Estimated by a model fitted to DFT

potassium zinc fluoride (100) [Pm-3m] on Ba3P2O8 (0001) [R-3m]
functional: ML-estimated r²SCAN+rVV10
work of separation: 0.51 J/m²

TaIr3 (110) [Pm-3m] on V6Si5 (011) [Ibam]
functional: ML-estimated r²SCAN+rVV10
work of separation: 4.89 J/m²

P63/mmc Ti2AlN(0001) on P-3m1 Hf2N2S(0001)
functional: ML-estimated r²SCAN+rVV10
remark: this method failed a lab check: work of separation
work of separation: 3.47 J/m²

P-421m BaS3(100) on R-3m CsICl2(11-20)
functional: ML-estimated r²SCAN+rVV10
work of separation: 0.29 J/m²

sodium (110) on titanium dioxide (110) (rutile structure)
functional: ML-estimated r²SCAN+rVV10
remark: this method failed a lab check: a work of adhesion's change between two substrates
work of separation: 1.61 J/m²

aluminum diboride (0001) [P6/mmm] on yttrium monosilicide (010) [Cmcm]
functional: ML-estimated r²SCAN+rVV10
work of separation: 2.64 J/m²

yttrium (0001) on TiAl-terminated Ti3AlN (111) (antiperovskite structure)
functional: ML-estimated r²SCAN+rVV10
remark: this method has passed no lab check, and failed one on pairs that react
work of separation: 2.86 J/m²

Ni(111) on WO3(−101) (monoclinic tungsten trioxide structure)
functional: ML-estimated r²SCAN+rVV10
remark: this method failed a lab check: a work of adhesion's change between two substrates
work of separation: 1.01 J/m²